Estimates for ideal, clean interfaces

| crystal | theory | remark | result |
|---|---|---|---|
| oP10-CrB4(100) covered by α-Al(111) | ML-predicted r²SCAN+rVV10 | - | work of separation per unit area 3.97 J m⁻² |
| Os(0001)/LiGaO2(010) (β-NaFeO2 structure) | ML-predicted r²SCAN+rVV10 | this method failed a lab check: a work of adhesion's change between two substrates | interface separation energy 1.61 J m⁻² |
| bcc Cs(110) covered by cubic HoTe(100) | ML-predicted r²SCAN+rVV10 | - | work of separation per unit area 0.42 J m⁻² |
| orthorhombic Cu2GeTe3(101) covered by monoclinic TaTe2(20-1) | ML-predicted r²SCAN+rVV10 | - | work of separation per unit area 0.48 J m⁻² |
| orthorhombic PdSi(011) covered by fcc Cu(100) | ML-predicted r²SCAN+rVV10 | - | work of separation per unit area 2.75 J m⁻² |
| trigonal CaI2(0001) covered by orthorhombic ZrTe5(010) | ML-predicted r²SCAN+rVV10 | this method failed a lab check: work of separation | work of separation per unit area 0.17 J m⁻² |
| orthorhombic CaSnO3(001) covered by hexagonal Mo2GaC(0001) | ML-predicted r²SCAN+rVV10 | this method failed a lab check: work of separation | work of separation per unit area 3.26 J m⁻² |
| orthorhombic perovskite SrRuO3(010) covered by tetragonal WSi2(110) | ML-predicted r²SCAN+rVV10 | - | work of separation per unit area 2.93 J m⁻² |
| R-3m PtCoO2(0001) on Fm-3m GeTe(111) | ML-predicted r²SCAN+rVV10 | this method failed a lab check: work of separation | work of separation per unit area 3.53 J m⁻² |
| Sr(111)/Li2O(110) (antifluorite structure) | ML-predicted r²SCAN+rVV10 | this method failed a lab check: a work of adhesion's change between two substrates | interface separation energy 0.55 J m⁻² |
| NiAl(110)/N-terminated Ta2N(11−21) (ε-Fe2N structure) | ML-predicted r²SCAN+rVV10 | this method has passed no lab check, and failed one on pairs that react | interface separation energy 2.51 J m⁻² |
| A15 W(110) covered by A15 Cr3Si(110) | ML-predicted r²SCAN+rVV10 | - | work of separation per unit area 6.07 J m⁻² |